{"formula": "melt-quenched amorphous Ga26Se74 (at.%)", "xc": "ML-r²SCAN+D3", "remark": "a learned potential made the glass", "formation energy [eV/atom]": -0.3}
{"formula": "amorphous Sb64La25Sc11 oxynitride with 9% N", "xc": "ML-r²SCAN", "remark": "a learned potential made the glass", "formation energy [eV/atom]": -2.2}
{"formula": "melt-quenched amorphous Ga38Sb10Te49S3 (at.%)", "xc": "ML-r²SCAN+D3", "remark": "a learned potential made the glass", "formation energy [eV/atom]": -0.3}
{"formula": "melt-quenched amorphous Ge22As6Te12S60 (at.%)", "xc": "ML-r²SCAN+D3", "remark": "a learned potential made the glass", "formation energy [eV/atom]": -0.2}